Estimated by a model fitted to DFT

With surrogate r2SCAN+rVV10, we obtain for AgMg(110) on Si-ended V3Si(111) (A15 structure) (remark: this method has passed no lab check, and failed one on pairs that react) a work of separation of 2.3 J m-2. Calculations on NaCl(001) (rock salt type) with a Cu3Au(111) overlayer with surrogate r2SCAN+rVV10 (remark: this method failed a lab check: a work of adhesion's change between two substrates) yield a work of separation of 0.4 J m-2. With surrogate r2SCAN+rVV10, we obtain for a tetragonal Ta3B2(111)/tetragonal BaTiO3(110) junction (remark: this method failed a lab check: work of separation) a work of separation of 2.1 J m-2. With surrogate r2SCAN+rVV10, we obtain for P213 PtAl(110) on Fm-3m Pd(110) a work of separation of 4.4 J m-2. Calculations on an orthorhombic IrGe(001)/tetragonal CuInSe2(103) junction with surrogate r2SCAN+rVV10 (remark: this method failed a lab check: work of separation) yield a work of separation of 1.5 J m-2. Calculations on R-3m NaYS2(0001) on P-3m1 Mg3Sb2(0001) with surrogate r2SCAN+rVV10 yield a work of separation of 0.8 J m-2. With surrogate r2SCAN+rVV10, we obtain for Pnma Bi2S3(100) on F-43m ZnS(100) a work of separation of 0.4 J m-2. Calculations on F-43m InAs(110) on R-3m CuCrO2(1-102) with surrogate r2SCAN+rVV10 yield a work of separation of 1 J m-2. With surrogate r2SCAN+rVV10, we obtain for a tetragonal Mo3B2(201)/tetragonal LaOCl(001) junction (remark: this method failed a lab check: work of separation) a work of separation of 0.6 J m-2. Calculations on a hexagonal Ti(10-10)/cubic ZrRh3(100) junction with surrogate r2SCAN+rVV10 yield a work of separation of 5.7 J m-2. With surrogate r2SCAN+rVV10, we obtain for a rutile IrO2(110)/trigonal PtSe2(0001) junction a work of separation of 0.8 J m-2. With surrogate r2SCAN+rVV10, we obtain for a δ-NbN(100)/CsCl-type SmRh(100) junction a work of separation of 2.9 J m-2. With surrogate r2SCAN+rVV10, we obtain for Pm-3m PdCu3(110) on Fm-3m CrN(100) (remark: this method failed a lab check: work of separation) a work of separation of 2.1 J m-2. Calculations on a C15 YRh2(100)/rock-salt ThP(100) junction with surrogate r2SCAN+rVV10 yield a work of separation of 2.6 J m-2. With surrogate r2SCAN+rVV10, we obtain for a tetragonal Ba4Sb2O(101)/hexagonal CdS(11-20) junction a work of separation of 0.8 J m-2. Calculations on K(110) on SiO2(100) (rutile structure) with surrogate r2SCAN+rVV10 (remark: this method failed a lab check: a work of adhesion's change between two substrates) yield a work of separation of 0.8 J m-2. Calculations on an orthorhombic Ag3Sn(100)/cubic FeRh(100) junction with surrogate r2SCAN+rVV10 yield a work of separation of 2.7 J m-2. With surrogate r2SCAN+rVV10, we obtain for a tetragonal VNi3(112)/cubic CdSe(111)A junction (remark: this method failed a lab check: work of separation) a work of separation of 1.8 J m-2. Calculations on a cubic RuAl(110)/hexagonal Tm(0001) junction with surrogate r2SCAN+rVV10 yield a work of separation of 3.9 J m-2. Calculations on a TiSi2(001) (Cmcm)/4H-CdBr2(0001) junction with surrogate r2SCAN+rVV10 (remark: this method failed a lab check: work of separation) yield a work of separation of 0.3 J m-2. Calculations on an orthorhombic ScGe(111)/cubic HfRu(110) junction with surrogate r2SCAN+rVV10 yield a work of separation of 3.2 J m-2. With surrogate r2SCAN+rVV10, we obtain for Pt(111) on Ti-ended Ti3SiC2(0001) (312 MAX structure) (remark: this method has passed no lab check, and failed one on pairs that react) a work of separation of 6.2 J m-2. With surrogate r2SCAN+rVV10, we obtain for Fm-3m Rb2PbCl6(110) on Fm-3m SrF2(110) a work of separation of 0.2 J m-2. With surrogate r2SCAN+rVV10, we obtain for a MAX-phase V2GaC(0001)/cubic SrF2(110) junction (remark: this method failed a lab check: work of separation) a work of separation of 0.5 J m-2.